Surrogate-model predictions

Calculations on vacancy-mediated Sn diffusion on the Ga sublattice in gallium(III) antimonide (GaSb) (F-43m) (zinc-blende, charge state 0) with ML-r2SCAN yield a migration barrier of 1.73 eV. Calculations on migration of the Pt interstitial in tin(II) oxide (SnO) (P4/nmm) (tetragonal, charge state 0) with surrogate HSE06 yield a migration barrier of 0.86 eV. Calculations on I migration by the vacancy mechanism in NiSi (Pnma) (orthorhombic, on Si's site, paired with a vacancy of Si) with ML-r2SCAN yield a migration barrier of 1.9 eV. With surrogate r2SCAN, we obtain for Hf migration by the interstitial mechanism in Si2N2O (Cmc21) (orthorhombic, charge 0) a migration barrier of 1.21 eV.